ML-r²SCAN gives La2IrGa3 [#69] a shear modulus G of 27.4 GPa.
ML-r2SCAN+rVV10 with HSE06 band edges predicts that the hexagonal MoS2(0001)/C-type Gd2O3(110) interface (remark: 4f levels left out) has a ΔEv (MoS2 relative to Gd2O3) of 0.43 eV.
ML-r²SCAN gives La2AlP [#166] a shear modulus G of 25.5 GPa.
ML-r2SCAN+rVV10 with HSE06 band edges gives Cl at the S position in HfSnS3 [#62] (remark: further charges may be stable) an acceptor ionization energy (0/−1) of 1.72 eV.
an ML model of a dielectric-dependent hybrid with spin–orbit coupling predicts that the interface of β-Lu2O3 with β-AlGa0.75In0.25O3, strained to β-Al0.5In0.25Ga1.25O3 (001) (remark: this method failed a lab check) has a ΔEc (β-AlIn0.25Ga0.75O3 relative to β-Lu2O3) of -1.24 eV.
ML-r²SCAN predicts that NaMoSbO6 [Pbcn] has a hole effective mass of 5.5 m_e.
ML-HSE predicts that Br on S's site in RaVS3 [Cmc21] (remark: further charges may be stable) has a (+1/0) charge transition level above the VBM of 0.73 eV.
an ML model of a dielectric-dependent hybrid with spin–orbit coupling gives SrZrO3/LaScS3 on Ba0.5Sr0.5TiO3(001) (remark: this method failed a lab check) a ΔEc (LaScS3 relative to SrZrO3) of -0.38 eV.